Learned estimates of DFT results for real and hypothetical materials.

monoclinic Be<sub>6</sub>S<sub>7</sub>(101) slab [P2<sub>1</sub>/m], from the bulk band edges; ML-HSE06 hybrid DFT; ionization potential (IP): 6.75 eV
orthorhombic BiAlS<sub>3</sub>(001) slab [Pnma], from the bulk band edges; ML-r²SCAN+rVV10; ionization potential (IP): 6.28 eV
CaSe [F-43m], (111) surface, from the bulk band edges; ML-r2SCAN meta-GGA; ionization potential (IP): 5.45 eV
tetragonal Li<sub>2</sub>CdNpF<sub>8</sub>(101) slab [I-4], from the bulk band edges; ML-HSE06 hybrid DFT; ionization potential (IP): 8.22 eV